Estimated by a model fitted to DFT

surrogate r²SCAN+rVV10 gives tetragonal TaAs (001) grown on cubic BaS (100) (remark: this method failed a lab check: work of separation) a work of interfacial separation of 1.21 J m-2.
surrogate r²SCAN+rVV10 gives orthorhombic BaAg2 (121) grown on rock-salt InTe (110) a work of interfacial separation of 1.27 J m-2.
surrogate r²SCAN+rVV10 gives hexagonal Co (0001) grown on γ′-Cu3Al (001) a work of interfacial separation of 3.77 J m-2.
surrogate r²SCAN+rVV10 predicts that tetragonal VNi3 (001) grown on tetragonal Sr2ZnN2 (001) (remark: this method failed a lab check: work of separation) has a work of interfacial separation of 1.59 J m-2.
surrogate r²SCAN+rVV10 gives cubic VN (100) grown on hexagonal YCu5 (10-10) a work of interfacial separation of 2.03 J m-2.
surrogate r²SCAN+rVV10 predicts that hexagonal TaB2 (10-11) grown on cubic CoSi2 (110) has a work of interfacial separation of 3.2 J m-2.
surrogate r²SCAN+rVV10 predicts that Fm-3m GeTe(110) on I-42d MgGeP2(001) has a work of interfacial separation of 0.86 J m-2.
surrogate r²SCAN+rVV10 gives orthorhombic TiSi (110) grown on antifluorite Rh2P (111) a work of interfacial separation of 2.75 J m-2.